A fitted model's guesses for known or invented materials (not calculations)

* TlFeNbO6Se(0001) surface (R-3): ML-r2SCAN+U+rVV10 ionization potential 5.53 eV
* LiHC2O2(2-10) surface (P-1): ML-r²SCAN ionization potential 6.14 eV
* ZnGeSi2O6 (P21/c), (010) surface: ML-r²SCAN ionization potential 6.66 eV
* MgPr2GeO6(111) surface (P21/c): ML-r2SCAN+U (remark: 4f levels left out) ionization potential 6.50 eV
* MgBaNaSbO(010) surface (Pmmm): ML-r2SCAN+rVV10 ionization potential 2.43 eV
* Al2MgSe2S2(100) surface (Ama2): ML-r²SCAN ionization potential 6.25 eV
* HgErRbS3(010) surface (Cmcm): ML-r2SCAN+rVV10 (remark: 4f levels left out) ionization potential 3.43 eV
* Sn2SrO3(010) surface (Pnma): ML-r²SCAN ionization potential 5.11 eV
* In2HgS4(100) surface (I-4): ML-r²SCAN ionization potential 6.45 eV
* MnH3C2O3(011) surface (P21/c): ML-r2SCAN+U ionization potential 5.09 eV
* GdAl3O6(0001) surface (P-31c): ML-r2SCAN+U ionization potential 5.36 eV
* BeZnTe2(102) surface (I-42d): ML-r2SCAN+rVV10 ionization potential 5.52 eV
* ScAl2As2P (P32), (11-28) surface: ML-r2SCAN+rVV10 ionization potential 5.41 eV
* In4Mg5Sb4Se17(100) surface (I-4): ML-r2SCAN+rVV10 ionization potential 5.81 eV
* MgRbBO3(111) surface (P21/c): ML-r²SCAN ionization potential 4.26 eV
* V2Tl2TiSm6C3O23(20-1) surface (Pm): ML-r²SCAN (remark: 4f levels left out) ionization potential 6.30 eV